These calculated values have been blurred a little, so none is exact.

Q: What is the approximate HSE06 bulk-to-interface segregation energy ΔE_seg (In₀.₂₅Ga₀.₇₅As bulk reference) for F_i at the In₀.₂₅Ga₀.₇₅As/GaAs(001) heterointerface (1.56×10¹⁴ per cm²)? A: 0.05 eV.
In approximate HSE06, the bulk-to-interface segregation energy ΔE_seg (InAs bulk reference) associated with Cu_i at the InAs/GaSb(001) heterointerface (1.33×10¹⁴ per cm²) is 0.06 eV.
Modelling O in place of As or P at the interface of In0.5Ga0.5As on InP(001) (1.43×10¹⁴ per cm²) with approximate HSE06, one finds that the bulk-to-interface segregation energy ΔE_seg (In₀.₅Ga₀.₅As bulk reference) is about -0.24 eV.
This section concerns substitutional Be on Ge or Si sites at the Ge/Si(001) interface (1.69×10¹⁴ per cm²), whose E_seg (from bulk Si) in approximate HSE06 is about -1.1 eV.
Result for the F interstitial at the interface between Ge and the Si(110) substrate (1.59×10¹⁴ per cm²), approximate r²SCAN level, E_seg (from bulk Si): 0.10 eV.
The approximate r²SCAN functional places the bulk-to-interface segregation energy ΔE_seg (AlN bulk reference) for F_i at the AlN/GaN(0001) heterointerface (2.85×10¹⁴ per cm²) at about -0.15 eV.
For reference, the approximate r²SCAN E_seg (from bulk Ge) for Zn_Ge at the GaAs/Ge(110) heterointerface (1.46×10¹⁴ per cm²) is about -0.2 eV.
For Se incorporated on Ge or Si sites at the boundary between the Si₀.₇₅Ge₀.₂₅ layer and the underlying Si(110) (1.19×10¹⁴ per cm²) (remark: the alloy is an ordered stand-in), approximate r²SCAN gives the E_seg (from bulk Si) as about -0.1 eV.
Evaluating the bulk-to-interface segregation energy ΔE_seg (InP bulk reference) for substitutional Be on the Ga or In site at the In₀.₅Ga₀.₅As/InP(001) heterointerface (1.43×10¹⁴ per cm²) with approximate r²SCAN gives -0.28 eV.
Method: approximate r²SCAN; property: bulk-to-interface segregation energy ΔE_seg (GaAs bulk reference); structure: substitutional Al on the Ga or In site at the In₀.₅Ga₀.₅P/GaAs(001) heterointerface (1.56×10¹⁴ per cm²); value: about -0.11 eV.
Applied to substitutional Al on Ge or Si sites at the Ge/Si(111) interface (1.95×10¹⁴ per cm²), approximate r²SCAN gives the E_seg (from bulk Si) as -0.6 eV.
The approximate r²SCAN data give the bulk-to-interface segregation energy ΔE_seg (In₀.₅Ga₀.₅P bulk reference) for substitutional S on the As or P site at the In₀.₅Ga₀.₅P/GaAs(001) heterointerface (0.78×10¹⁴ per cm²) as 0.06 eV.
